compound & space group & system & method & remark & result \\
\hline
non-crystalline 31.4Al$_2$O$_3$·54SiO$_2$·14.6La$_2$O$_3$ & - & - & ML-HSE06 & a learned potential made the glass & predicted energy gap including band tails 5.6 eV \\
MoC2 & P63/mmc & - & ML-r2SCAN & - & average linear thermal expansion coefficient at 300 K 4 10⁻⁶/K \\
Co1 Ga8 Mn1 & No. 221 & (Co_Mn + Mn_Co) defect complex, charge: 0 & ML-r2SCAN & - & formation energy of a pair of neighbouring anti-site defects 0.4 eV \\
Na1 O12 P4 Y1 & No. 15 & (110) surface & ML-r2SCAN & - & surface formation energy 0.6 J/m2 \\
Cd1 Cs1 Na1 Te2 & No. 119 & - & ML-r2SCAN+rVV10 & - & electron effective mass 0.20 mₑ \\
non-crystalline La$_{0.52}$Si$_{0.42}$Hf$_{0.06}$O$_{0.764}$N$_{0.651}$ & - & - & ML-r2SCAN+rVV10 & a learned potential made the glass & dens. 5.4 g/cm3 \\
Mg2 Ni3 P1 & No. 194 & (Ni_P + P_Ni) defect complex, charge: 0 & ML-r2SCAN & - & formation energy of a pair of neighbouring anti-site defects 1.8 eV \\
Ru(0001) on LiYF4(112) (scheelite structure) & - & - & ML-r2SCAN+rVV10 with HSE06 band edges & - & Φ$_{Bn}$ 4.2 eV \\
C1 O7 Rb2 Zn4 & No. 1 & - & ML-r2SCAN & - & predicted energy gap 2.6 eV \\
Fe6 Ge6 Sc1 & No. 191 & (10$\bar{1}$1) surface & ML-r2SCAN & - & work function φ 4.6 eV \\
C8 Fe3 P1 Sn1 Zr4 & No. 160 & - & ML-r2SCAN & - & predicted energy gap 0.0 eV \\
Au1 Cu3 P8 & No. 14 & - & ML-PBEsol & - & heat of formation -0.1 eV/atom \\
S3 Sb2 Si3 & No. 44 & - & ML-DD-r2SCANH with spin-orbit coupling & - & predicted energy gap 1.4 eV \\
Ca1 Mg2 Se2 & No. 129 & - & ML-r2SCAN & - & heat of formation -1.4 eV/atom \\
SiGe(100) covered by NbNi$_3$ & - & - & ML-r2SCAN & - & areal energy density of the interface 0.3 J/m2 \\
Hg$_{0.25}$Zn$_{0.625}$Mg$_{0.125}$Se–In$_{0.75}$Al$_{0.25}$P heterointerface, (110) orientation, at the in-plane lattice constant of GaAs & - & - & ML-HSE06 with spin–orbit coupling & this method failed a lab check & conduction band offset (In$_{0.75}$Al$_{0.25}$P relative to Hg$_{0.25}$Zn$_{0.625}$Mg$_{0.125}$Se) 0.5 eV \\